Q: What does ML-DFT-r2SCAN give for AcLuO3 (Pnma) (at 300 K)?
A: The kL (no isotope scattering) is 2.86 W/m·K.

Task: estimate the ML-DFT-HSE06 result for the (001) surface of FeTaO4 (C2/m) (from the bulk band edges).
Answer: ionisation energy 7.63 eV

Q: What does ML-r2SCAN and r2SCAN+rVV10 give for rhombohedral Zn8Ga15BO32 (R-3m)?
A: The electronic contribution to the dielectric constant is 3.81.

Q: What does ML-DFT-r2SCAN give for the interchange of one Ni atom and one Sc atom in tetragonal scandium nickel nitride Sc3Ni5N2 (P4/mbm) (charge: 0)?
A: The antisite pair formation energy (nearby sites) is 2.62 eV.

Task: estimate the ML-DFT-r2SCAN result for crystalline NiAlN2 on amorphous HfSiO4 with 4.5 O/nm² between them (remark: a learned potential made the glass).
Answer: unrelaxed interfacial separation energy per unit area 2.40 J m⁻²

Q: What does ML-HSE06+SOC give for the junction between Ge0.90625Sn0.09375 and AlAs on GaAs(110) (remark: this method failed a lab check)?
A: The conduction band lineup (second layer measured from the first layer) is 0.14 eV.

Task: estimate the ML model of a dielectric-dependent hybrid+SOC result for the junction between β-Ga2O3 and β-Al0.25Ga1.75O3 on β-Al1.25In0.25Ga0.5O3(001) (remark: this method failed a lab check).
Answer: valence band lineup (first layer measured from the second layer) 0.00 eV

Q: What does ML-DFT-PBEsol give for Ti5Ge2C3 (R-3m)?
A: The ρ(300 K) is 15.5 μΩ-cm.

Q: What does ML-r2SCAN+D4 give for tetragonal titanium cobalt gold selenide TiCo3AuSe8 (P-421m)?
A: The B0 is 53 GPa.

Task: estimate the ML-r2SCAN+U result for a neutral O vacancy in Mn4NbPO9 (P-3c1) (O-rich).
Answer: E_f 5.04 eV

Q: What does ML-DFT-r2SCAN give for an YSn3/InGaP2(001) Schottky junction?
A: The interfacial energy is -0.10 J m⁻².

Task: estimate the ML-DFT-r2SCAN result for crystalline TaTiC2/HfO2 (remark: a learned potential made the glass; this method failed a lab check).
Answer: eWF 4.07 eV